Task: estimate the ML-r2SCAN result for CaAg<sub>8</sub> (I4/mmm).
Answer: mean interband ε2 from 800 to 2500 nm 33.7

Q: What does ML-r2SCAN give for SrPdCuAg (R3m)?
A: The mean interband ε2 from 800 to 2500 nm is 15.7.

Q: What does ML-r2SCAN give for PaWSi (Pmm2)?
A: The mean interband ε2 from 800 to 2500 nm is 40.6.

Task: estimate the ML-r2SCAN result for Ir<sub>7</sub>V (Fm-3m).
Answer: mean interband ε2 from 800 to 2500 nm 70.6

Q: What does ML-r2SCAN give for YTiIr (P4/nmm)?
A: The mean interband ε2 from 800 to 2500 nm is 19.8.

Q: What does ML-r2SCAN give for CaYSn<sub>2</sub>Pt<sub>2</sub> (I-4)?
A: The mean interband ε2 from 800 to 2500 nm is 20.7.

Q: What does ML-r2SCAN give for La<sub>3</sub>Co<sub>2</sub>In<sub>7</sub> (Cmmm)?
A: The mean interband ε2 from 800 to 2500 nm is 36.4.

Q: What does ML-r2SCAN give for Hf<sub>6</sub>Co<sub>2</sub>CuPt<sub>9</sub>Rh<sub>2</sub> (I-4m2)?
A: The mean interband ε2 from 800 to 2500 nm is 31.2.

Q: What does ML-r2SCAN give for MnCu<sub>5</sub>Au<sub>6</sub> (P2/m)?
A: The mean interband ε2 from 800 to 2500 nm is 29.1.

Task: estimate the ML-r2SCAN result for ErFeP (P6<sub>3</sub>/mmc).
Answer: mean interband ε2 from 800 to 2500 nm 27.5

Q: What does ML-r2SCAN give for Ca2LaIn9 (P4/mmm)?
A: The mean interband ε2 from 800 to 2500 nm is 56.2.

Task: estimate the ML-r2SCAN result for Ca<sub>4</sub>TeSi (C2/c).
Answer: mean interband ε2 from 800 to 2500 nm 14.8

Q: What does ML-r2SCAN give for Ta<sub>5</sub>V<sub>15</sub>Cr<sub>4</sub>Co<sub>4</sub>Ag<sub>12</sub> (C2/m)?
A: The mean interband ε2 from 800 to 2500 nm is 50.8.

Q: What does ML-r2SCAN give for Ca15Mg3Ni2Pd9Pt3W (I4/mmm)?
A: The mean interband ε2 from 800 to 2500 nm is 40.9.

Q: What does ML-r2SCAN give for SrPd<sub>4</sub>Hg<sub>3</sub> (R-3m)?
A: The mean interband ε2 from 800 to 2500 nm is 26.5.

Task: estimate the ML-r2SCAN result for Hf<sub>3</sub>In<sub>3</sub>Mg (Cmcm).
Answer: mean interband ε2 from 800 to 2500 nm 34.1